Learned estimates of DFT results for materials that may not exist.

Calculations on a (010)-oriented Al$_{15}$Fe$_3$MgY$_2$ surface (space group Cmcm, orthorhombic) with ML-DFT-r2SCAN yield a surface energy σ of 1.31 J/m^2.
Calculations on a (111)-oriented Ba$_2$HIO surface (space group P$\bar{1}$, triclinic) with ML-r2SCAN+rVV10 yield a surface energy σ of 0.37 J/m^2.